However they are worded, all statements below give machine-learned estimates of the named method's results, not calculations or measurements. Some random noise has been added.

Our ML-HSE06 hybrid DFT estimate of the E_bind (> 0 is attractive) for neutral defects for a vacancy of As next to interstitial Ta in zinc-blende GaAs (F-43m) is about 2.6 eV.
ML-HSE06 hybrid DFT | ML MoSe₂ containing one F atom in place of a host Se atom and one Fe atom adsorbed on the sheet as nearest neighbours | binding energy (cost of moving the two defects far apart, all species neutral) | 1.99 eV
Going by ML-HSE06 hybrid DFT, the pair binding energy for neutral pair from neutral constituents (> 0 is attractive) for N on C's site next to interstitial Cu in 3C-SiC (F-43m) should be 1.2 eV.
This section concerns the (C_{O}–Ba_{Al}) defect complex in corundum (Al2O3), whose binding energy E_b for neutral pair from neutral constituents (isolated defects minus complex) in ML-HSE06 hybrid DFT is about 1.50 eV.
ML-HSE06 hybrid DFT predicts the pair binding energy for neutral pair from neutral constituents (> 0 is attractive) for Ta at an interstitial site paired with C at an interstitial site (Taᵢ–Cᵢ) in zincblende zinc sulfide (F4̄3m) to be about 4.7 eV.
ML-HSE06 hybrid DFT | a defect pair in ML MoSe₂ with a single Ru adatom next to Sc at a site normally held by Mo | pair binding energy (neutral charge states, negative if unbound) | about 1.4 eV
The binding energy E$_b$ (neutral defects, positive if bound) for Si on P's site next to interstitial N in zinc-blende InP (F-43m), according to ML-HSE06 hybrid DFT, is 1.4 eV.
System: Bi on O's site next to Pd on Al's site in rhombohedral LaAlO3 (R-3c); functional: ML-HSE06 hybrid DFT; binding energy Eb (neutral defects, positive means attraction): about 1.7 eV.
Q: What is the ML-HSE06 hybrid DFT binding energy E_b (neutral pair from neutral constituents, positive = bound) for an interstitial iron atom neighboring beryllium on the tungsten site in 2H-Se2W (P63/mmc)? A: 3.3 eV.
We report the ML-HSE06 hybrid DFT binding energy (positive if they attract) (between neutral defects) for La replacing In neighboring Au at an interstitial site (La<sub>In</sub>–Au<sub>i</sub>) in cubic indium sesquioxide as about 0.5 eV.
The short answer is that the ML-HSE06 hybrid DFT binding energy (positive if they attract) (between neutral defects) for the Ag interstitial next to a Bi dopant on an O site in baddeleyite (zirconium(IV) oxide) is 3.1 eV.
As for the (Zr_i–H_i) defect complex in cubic CaF2, the complex binding energy for neutral pair from neutral constituents (isolated defects minus complex) with ML-HSE06 hybrid DFT comes out at 2.2 eV.
Here the binding energy of the complex (positive = bound) for neutral pair from neutral constituents for the (Cl_i + Br_S) complex in 2H-MoS2 is given by ML-HSE06 hybrid DFT as 1.0 eV.
Property: binding energy of the complex (neutral defects, isolated defects minus complex); system: a S-on-O substitution adjacent to H in an interstitial position (S$_{\mathrm{O}}$–H$_{\mathrm{i}}$) in monoclinic ZrO$_{2}$ (P2$_{1}$/c, no. 14); ML-HSE06 hybrid DFT value: 0.02 eV.
At the ML-HSE06 hybrid DFT level, the binding energy of the complex (neutral defects, positive if bound) for the Znᵢ–Ptᵢ pair in cubic ZnTe is 1.28 eV.
